crystal; space group; method; predicted E_g (direct) [eV]
CsYCdSe3; Cmcm; ML-r²SCAN+rVV10; 2.66
Pb2MnF8; C2/m; ML-r²SCAN+U; 2.34
YZnGaS3; Pnma; ML-HSE06; 2.31
RbLi(SeO3)(SeO4); R-3m, No. 166; ML-r²SCAN+U; 4.14
CrHSeS; R3m, No. 160; ML-r²SCAN+rVV10; 1.62
C18H16N2O2S2; P-1, No. 2; ML-r²SCAN+rVV10; 2.89
LiHfCoO4; Imma, No. 74; ML-r²SCAN+U; 2.45
PbInSeBr; Pmn2_1, No. 31; ML-HSE06; 1.36
Na4Hf3WO3F16; Cc, No. 9; ML-HSE06; 5.46
MgCu2SiTeSe2S; Cm, No. 8; ML-HSE06; 2.06
Cu3AgP8; P1, No. 1; ML-r2SCAN; 1.01
Sr3CuTi2O8; R-3m, No. 166; ML-HSE06; 3.34
Sr2CuO2(ScO3); P2/m, No. 10; ML-r2SCAN; 0.69
Be5SeS4; I-4; ML-r²SCAN+rVV10; 3.88
Sr3GeSi2O9; C2/c, No. 15; ML-r²SCAN+rVV10; 4.80
Rb2NaLuP2; Ibam, No. 72; ML-r²SCAN+rVV10; 2.01